Surrogate-model predictions.

When CuInAsO5 (P4_2/m) is calculated with ML-r²SCAN (remark: without LO-TO splitting), the maximum zone-center phonon frequency (no LO-TO splitting) is 834 cm^-1. When VBr2 (P21/c) is calculated with ML-r²SCAN+U (remark: without LO-TO splitting), the maximum zone-center phonon frequency (no LO-TO splitting) is 264 cm^-1.